Estimated by a model fitted to DFT

Crystal & Space group & Case & Method & Remark & Result \\
\hline
wurtzite AlN & P63mc & first-neighbour pair formed by In on the Al sublattice and a single C atom replacing N & surrogate HSE06 & shallow levels aren't counted & transition level above valence band (+1/0) 0.67 eV \\
4H-SiC & - & nearest-neighbor pair of a Ni_i interstitial and selenium on the carbon site & ML-HSE06 & - & pair binding energy (Se_C(0) + Ni_i(0) → Se_C–Ni_i(0)) 0.78 eV \\
α-Al2O3 & - & -2 state of vacancy-mediated Fe_Al (V_Al partner) & surrogate r2SCAN & - & long-range migration barrier 2.65 eV \\
anatase TiO2 & - & substitutional Mg on the Ti sublattice beside Li substituting for Ti & estimated HSE06 & - & reaction energy gain for Li_Ti(-1) + Mg_Ti(-2) → Li_Ti–Mg_Ti(-3) 0.15 eV \\